Machine-learning estimates, not calculations

compound & symmetry & case & method & result \\
\hline
rhombohedral LaAlO3 & R-3c & In on the Al sublattice directly beside In substituting for Al & ML-estimated HSE06 & binding energy (Fermi level at mid-gap) 0 eV \\
bulk 2H-WSe2 & - & complex of Cu at a W site and a Mn interstitial & estimated HSE06 & binding energy (positive if they attract) (Cu_W(-2) + Mn_i(+1) → Cu_W–Mn_i(-1)) 2.51 eV \\
wurtzite AlN & P63mc & substitutional As on the N sublattice beside As on the N site & ML-estimated HSE06 & binding energy associated with As_N(+1) + As_N(+2) → As_N–As_N(+3) 0.98 eV \\
α-GaN & - & Zn on the Ga sublattice next to the Cr interstitial & ML-HSE06 & pair binding energy (Zn_Ga(-1) + Cr_i(+2) → Zn_Ga–Cr_i(+1)) 1.6 eV \\
alpha-SnO & P4/nmm & N on O's site next to Te on O's site & ML-predicted HSE06 & binding energy with the Fermi level at the valence band's top 0.71 eV \\
β-Ga2O3 & - & complex of substitutional Si on the Ga sublattice and Si at a Ga site & ML-HSE06 & binding energy of the complex formed via Si_Ga(+1) + Si_Ga(+1) → Si_Ga–Si_Ga(+2) -0.3 eV \\
cuprite Cu2O & - & F atom at an interstitial site paired with a Ni_i interstitial & estimated HSE06 & binding energy associated with F_i(0) + Ni_i(+1) → F_i–Ni_i(+1) 1.14 eV \\
sinoite (Si2N2O) & - & one I atom in place of a host O atom immediately neighbouring Ba on the Si sublattice & estimated HSE06 & binding energy associated with Ba_Si(-2) + I_O(+1) → Ba_Si–I_O(-1) 2.64 eV \\
monoclinic ZrO2 & P21/c & Ag replacing a Zr atom paired with Ge substituting for Zr & estimated HSE06 & binding energy in the neutral charge state 0.67 eV \\
hexagonal GeO2 & - & In at a site normally held by Ge with interstitial Mn as its nearest neighbour & estimated HSE06 & binding energy (positive if they attract) (In_Ge(-1) + Mn_i(+1) → In_Ge–Mn_i(0)) 1.25 eV \\
germanium & - & extra Na atom between lattice sites as a nearest neighbour of O on the Ge sublattice & surrogate HSE06 & binding energy for O_Ge(-1) + Na_i(+1) → O_Ge–Na_i(0) 1.09 eV \\
zinc-blende GaAs & - & Li at an interstitial site next to the Si_As substitutional defect & ML-HSE06 & binding energy (positive if they attract) (Si_As(-1) + Li_i(+1) → Si_As–Li_i(0)) 0.37 eV \\
wurtzite ZnO & - & Cu on the Zn sublattice next to Cu at a site normally held by Zn & ML-predicted HSE06 & binding energy (positive if they attract) (Cu_Zn(0) + Cu_Zn(0) + e⁻ → Cu_Zn–Cu_Zn(-1)) 0.22 eV \\
4H-SiC & P63mc & Sb on Si's site next to W on C's site & ML-predicted HSE06 & complex binding energy, Sb_Si(+1) + W_C(+1) → Sb_Si–W_C(+2) -0.25 eV \\
hexagonal La2O3 & - & Nb_La-Be_i pair & estimated HSE06 & binding energy of the complex formed via Nb_La(0) + Be_i(0) → Nb_La–Be_i(0) 0.56 eV \\
ZnTe & F-43m & Ge on the Zn sublattice paired with the Ta-on-Zn substitution at nearest-neighbour distance & ML-estimated HSE06 & binding energy associated with Ge_Zn(+2) + Ta_Zn(+1) → Ge_Zn–Ta_Zn(+3) -0.48 eV \\